Estimates, from a fitted model

For each compound: ML-estimated band gap [eV]; ML-estimated total thermal conductivity [W/(cm K)]
In₀.₀₅As₀.₉₅: 0.8 0.0222
Tl2Cd3Te4: 1.3 0.0050
KAg₁.₉₆Rb₀.₀₄PS₄: 2.9 0.0052
Al0.13Cd0.87Sb0.1Te0.9: 1.4 0.0108
K0.74Rb1.26NiO2: 2.5 0.0183
In₀.₇Ga₀.₃CuS₂: 1.7 0.0331
BaScBO₃F₂: 5.9 0.0337
Sm₂CuMnO₆: 1.2 0.0240
GaK₄S₈: 2.6 0.0093
PbCl₁.₈₈I₀.₁₂: 4.1 0.00481
NaMg₂GaO₄: 5.1 0.075
TeHCl: 2.5 0.0113
Nd₃Eu₈Br₁₅O₅: 2.4 0.0100
Na₁.₉₆Ag₀.₀₄Se: 2.2 0.0344
Cl₃OPd₂: 1.2 0.0370
Si₀.₁Ti₀.₉O₂: 3.3 0.0393